Estimates for ideal, clean interfaces

ML-predicted r2SCAN+rVV10 predicts that Cmcm ZrSi2(010) on Pm-3m LaMg(100) has an interface separation energy of 3.03 J/m².

ML-predicted r2SCAN+rVV10 gives W₂C(101) on top of Ba₂ZnN₂(101) (remark: this method failed a lab check: work of separation) an interface separation energy of 2.52 J/m².

ML-predicted r2SCAN+rVV10 predicts that TbHg(111) on top of YPt₂(111) has an interface separation energy of 3.77 J/m².

ML-predicted r2SCAN+rVV10 gives PdGe(011) on top of NiF₂(101) (remark: this method failed a lab check: work of separation) an interface separation energy of 0.62 J/m².

ML-predicted r2SCAN+rVV10 predicts that IrGe₄(0001) on top of hexagonal MoTe₂(0001) (remark: this method failed a lab check: work of separation) has an interface separation energy of 0.77 J/m².

ML-predicted r2SCAN+rVV10 predicts that RuTe₂(110) on top of OsSb₂(110) has an interface separation energy of 1.69 J/m².

ML-predicted r2SCAN+rVV10 gives the Ni(111)/Li₃PO₄(110) interface (remark: this method failed a lab check: a work of adhesion's change between two substrates) a work of interfacial separation per unit area of 0.65 J/m².

ML-predicted r2SCAN+rVV10 predicts that P4/mbm Nb3B2(110) on F-43m HfPdSn(110) (remark: this method failed a lab check: work of separation) has an interface separation energy of 4.03 J/m².

ML-predicted r2SCAN+rVV10 predicts that MnPd(110) on top of BaSiO₃(001) (remark: this method failed a lab check: work of separation) has an interface separation energy of 0.85 J/m².

ML-predicted r2SCAN+rVV10 gives Pm-3m ThTe(111) on Pm-3m FeCo(110) an interface separation energy of 2.97 J/m².

ML-predicted r2SCAN+rVV10 predicts that SnO₂(110) on top of SbI₃(10-11) has an interface separation energy of 0.61 J/m².

ML-predicted r2SCAN+rVV10 gives As₂Te₃(001) on top of V₂MoO₈(010) an interface separation energy of 0.62 J/m².

ML-predicted r2SCAN+rVV10 predicts that the Ru(0001)/TiN(001) interface (remark: this method has passed no lab check, and failed one on pairs that react) has a work of interfacial separation per unit area of 2.77 J/m².

ML-predicted r2SCAN+rVV10 gives MgPSe₃(0001) on top of hexagonal GaN(0001)B an interface separation energy of 0.61 J/m².

ML-predicted r2SCAN+rVV10 predicts that Ti₂C(110) on top of MgRh₂O₄(110) (remark: this method failed a lab check: work of separation) has an interface separation energy of 6.56 J/m².

ML-predicted r2SCAN+rVV10 gives K₂Pt(110) on top of cubic ZnS(110) an interface separation energy of 0.82 J/m².

ML-predicted r2SCAN+rVV10 predicts that Cu₂ZnSiS₄(010) on top of CsCuO(110) has an interface separation energy of 0.3 J/m².

ML-predicted r2SCAN+rVV10 gives MnTiO₃(10-14) on top of cubic ZrO₂(110) an interface separation energy of 1.68 J/m².

ML-predicted r2SCAN+rVV10 gives Fm-3m PtSn2(110) on Cmc21 K2Se3(110) (remark: this method failed a lab check: work of separation) an interface separation energy of 0.54 J/m².

ML-predicted r2SCAN+rVV10 gives Fm-3m Co2MnSi(111) on R-3m NaYS2(0001) (remark: this method failed a lab check: work of separation) an interface separation energy of 1.04 J/m².

ML-predicted r2SCAN+rVV10 gives P63/mmc Ru(10-10) on I4/mcm Hf2Si(211) an interface separation energy of 5.4 J/m².

ML-predicted r2SCAN+rVV10 predicts that Hf(10-10) on top of TaO₂(101) has an interface separation energy of 3.26 J/m².

ML-predicted r2SCAN+rVV10 gives NbB(001) on top of Ti₈Se₃(001) an interface separation energy of 3.94 J/m².

ML-predicted r2SCAN+rVV10 gives MnPt(110) on top of Co₂Si(001) an interface separation energy of 3.69 J/m².